Sc10Ga4Sn7Pt5 [P6_3/mmc] by ML-r2SCAN, quasi-harmonic to first order -> mean linear thermal expansion at 300 K by r2SCAN 11.0 10⁻⁶/K
Al2Br3Cl3(021) [C2/m] by ML-r2SCAN+rVV10 -> surface energy 0.11 J/m²
LaSn2I5 [I4/mcm], (001) surface by ML-r2SCAN+rVV10 -> surface energy 0.19 J/m²
rutile iridium oxide (101)/rock-salt lithium fluoride (100) interface by ML-r2SCAN+rVV10 with HSE06 band edges (remark: this method failed a lab check) -> electron barrier 5.58 eV